Estimated by a model fitted to DFT

R-3m CaCN2(01-12) on P-31m SrSb2O6(10-12) | ML-r2SCAN+rVV10 | work of interfacial separation: 1.03 J/m2
tetragonal TaRu(110) grown on hexagonal TiSe(101̄0) | ML-r2SCAN+rVV10 | work of interfacial separation: 2.63 J/m2
cubic YPd₃(110) grown on tetragonal ZnGeAs₂(101) | ML-r2SCAN+rVV10 (remark: this method failed a lab check: work of separation) | work of interfacial separation: 2.23 J/m2
trigonal TiSe₂(0001) grown on SiC(111)A [F4̄3m] | ML-r2SCAN+rVV10 (remark: this method failed a lab check: work of separation) | work of interfacial separation: 1.34 J/m2
cubic TaN(100) grown on trigonal Ag₂F(011̄1) | ML-r2SCAN+rVV10 | work of interfacial separation: 2.33 J/m2
anti-ThCr2Si2-type La₂BiO₂(101) grown on cubic CdS(111)A | ML-r2SCAN+rVV10 (remark: this method failed a lab check: work of separation) | work of interfacial separation: 1.44 J/m2
anti-ThCr2Si2-type Gd₂BiO₂(001) grown on orthorhombic Sb₂S₃(101) | ML-r2SCAN+rVV10 (remark: this method failed a lab check: work of separation) | work of interfacial separation: 2.27 J/m2
monoclinic CoGe(110) grown on face-centered cubic Th(100) | ML-r2SCAN+rVV10 | work of interfacial separation: 3.42 J/m2